Task: estimate the ML-DFT (r2SCAN) result for Pd7Sn4 (P3121).
Answer: shear modulus 32.2 GPa

Q: What does ML-DFT (r2SCAN) give for the copper gold niobium telluride CuAu2NbTe4 (P-42m)?
A: The electronic permittivity by r2SCAN is 10.0.

Q: What does ML-r2SCAN+rVV10 with HSE06 band edges give for a Sm2O2S(0001)/trigonal SiO2(01-11) junction (remark: 4f levels left out)?
A: The valence offset (film less substrate) is 2.27 eV.

Task: estimate the ML-hybrid DFT (HSE06) result for the point defect Ag_{In} in silver indium scandium oxide Ag2InScO4 (P-3m1) (remark: further charges may be stable).
Answer: transition level above valence band (+1/0) 0.07 eV

Q: What does ML-HSE06 + SOC give for the junction between AlAs0.5625P0.4375 and Al0.9375Ga0.0625As0.75P0.25 (substrate: GaSb(001)) (remark: this method failed a lab check)?
A: The hole barrier from the first layer into the second is -0.06 eV.

Task: estimate the ML-DFT (r2SCAN) result for Hg2Sb2O7 (C2/c) (remark: without LO-TO splitting).
Answer: highest zone-center phonon 782 cm-1

Q: What does an ML model of the study of a defect (r2SCAN+rVV10, against HSE06's band edges, with one trapped carrier's self-interaction removed) give for the point defect Cl_{i} in silver magnesium indium selenide AgMg2InSe4 (Cm) (remark: further charges may be stable)?
A: The defect's formation energy in mid-gap, under the growth that favours it is 1.54 eV.

Task: estimate the ML-hybrid DFT (HSE06) result for ordered Cs0.4Na0.2Li0.4I (C2/m).
Answer: estimated band gap 4.87 eV

Task: estimate the ML-hybrid DFT (HSE06) result for the (010) surface of CsTmCdTe3 (Cmcm) (from the bulk band edges) (remark: 4f levels left out).
Answer: ionization potential 2.99 eV

Q: What does ML-r2SCAN with HSE06 band edges give for the point defect Pb_{Sr} in ordered Ba0.5Sr0.5PbO3 (Pmc21) (in the growth that favours it most) (remark: further charges may be stable)?
A: The formation energy with Fermi level in mid gap is 0.08 eV.

Q: What does ML-DFT (r2SCAN) give for AuMo in contact with a-Al2O3, with 7 O/nm² at the interface (remark: a learned potential made the glass; this method failed a lab check)?
A: The effective work function is 5.69 eV.

Task: estimate the ML-hybrid DFT (HSE06) result for the (0 0 1) face of tin molybdenum fluoride SnMoF6 (C2/m) (from the bulk band edges).
Answer: ionization potential 6.92 eV

Task: estimate the ML-r2SCAN+rVV10 result for Ge7H7MnN7O (Cc) (remark: without LO-TO splitting).
Answer: highest zone-center phonon 3237 cm-1

Q: What does an ML model of a learned potential give for a-Ga0.47As0.22Ge0.16S0.15?
A: The density is 4.58 g/cm³.

Q: What does ML-r2SCAN+rVV10 with HSE06 band edges give for a XeIF7(112)/B2O3(01-11) junction?
A: The valence offset (film less substrate) is -0.66 eV.

Task: estimate the ML-DFT (r2SCAN) result for Y11Ga2Bi3S10 (Cmmm).
Answer: plasma frequency 2.72 eV